Surrogate-model predictions

With ML-r²SCAN, we obtain for vacancy-mediated cadmium diffusion on the gallium sublattice in GaSb (+2 charge state) a migration barrier of 1.59 eV.
With surrogate r²SCAN, we obtain for diffusion of interstitial manganese in GaN (neutral) a migration barrier of 0.9 eV.
Calculations on diffusion of interstitial molybdenum in wurtzite BeO (P6₃mc) (+2 charge state) with ML-estimated r²SCAN yield a migration barrier of 1.9 eV.
Calculations on diffusion of interstitial molybdenum in AlAs (+3 charge state) with ML-predicted r²SCAN yield a migration barrier of 1.78 eV.